# ML estimates for possibly hypothetical materials

Hf2N2S (P-3m1, No. 164), substitutional As on the N site (As_N), under the most favorable growth conditions for the defect by ML-r2SCAN with HSE06 band edges (remark: further charges may be stable) => formation energy ΔE_f with the Fermi level at the center of the bandgap 3.52 eV
Ag2ZnSnSe2S2 (C2), P on S's site by an ML model of the study of a defect (r2SCAN+rVV10, against HSE06's band edges) (remark: further charges may be stable) => formation energy of the defect with the Fermi level at mid-gap, under growth conditions that favour it 1.35 eV
Mo2RuSe4 (P-1, No. 2), substitutional Ag on the Se site (Ag_Se), under the most favorable growth conditions for the defect by ML-r2SCAN with HSE06 band edges (remark: further charges may be stable) => formation energy ΔE_f with the Fermi level at the center of the bandgap 1.73 eV
InSb (F-43m), Na on In's site by an ML model of the study of a defect (r2SCAN+rVV10, against HSE06's band edges) (remark: further charges may be stable) => formation energy of the defect with the Fermi level at mid-gap, under growth conditions that favour it 1.85 eV
CaHO4RbSi (P21, No. 4), O self-interstitial (O_i), under the most favorable growth conditions for the defect by ML-r2SCAN with HSE06 band edges (remark: further charges may be stable) => formation energy ΔE_f with the Fermi level at the center of the bandgap 2.00 eV
ordered MgTe0.75S0.25 (Pmm2, No. 25), substitutional I on the Te site (I_Te) by an ML model of the study of a defect (r2SCAN+rVV10, against HSE06's band edges) (remark: further charges may be stable) => formation energy of the defect with the Fermi level at mid-gap, under growth conditions that favour it -0.15 eV
B2O7Sb2Zn (R32, No. 155), substitutional Sn on the Sb site (Sn_Sb), under the most favorable growth conditions for the defect by ML-r2SCAN with HSE06 band edges (remark: further charges may be stable) => formation energy ΔE_f with the Fermi level at the center of the bandgap 1.57 eV
ordered GaAs0.5P0.5 (R3m, No. 160), substitutional Pd on the Ga site (Pd_Ga), under the most favorable growth conditions for the defect by ML-r2SCAN+rVV10 with HSE06 band edges (remark: further charges may be stable) => formation energy ΔE_f with the Fermi level at the center of the bandgap 1.91 eV
Mg3S2Se (Cc, No. 9), substitutional Ni on the Mg site (Ni_Mg), under the most favorable growth conditions for the defect by ML-r2SCAN+rVV10 with HSE06 band edges (remark: further charges may be stable) => formation energy ΔE_f with the Fermi level at the center of the bandgap 0.73 eV
Cd2In8Se5S9 (P21/c), interstitial H by an ML model of the study of a defect (r2SCAN+rVV10, against HSE06's band edges) (remark: further charges may be stable) => formation energy of the defect with the Fermi level at mid-gap, under growth conditions that favour it 0.46 eV
Ruddlesden–Popper Ba3O7Zr2, H at an interstitial site (H_i), under the most favorable growth conditions for the defect by ML-r2SCAN with HSE06 band edges (remark: further charges may be stable) => formation energy ΔE_f with the Fermi level at the center of the bandgap 0.64 eV
AgPS4Zn (Pna21, No. 33), H at an interstitial site (H_i), under the most favorable growth conditions for the defect by ML-r2SCAN with HSE06 band edges (remark: further charges may be stable) => formation energy ΔE_f with the Fermi level at the center of the bandgap 1.75 eV